Tl$_{2}$CdSiS$_{4}$ [I$\bar{4}$2m]
functional: ML-DFT (r2SCAN)
electron DOS mass m$_{de}$: 0.44 m_e

LaYCdSe$_{4}$ [Imma]
functional: ML-r2SCAN+rVV10
electron DOS mass m$_{de}$: 0.209 m_e

Rh$_{4}$Bi$_{2}$S$_{9}$ [Pnma]
functional: ML-r2SCAN+rVV10
electron DOS mass m$_{de}$: 1.82 m_e

Ag3Sc(AsO4)2 [C2/m]
functional: ML-DFT (r2SCAN)
electron DOS mass m$_{de}$: 0.41 m_e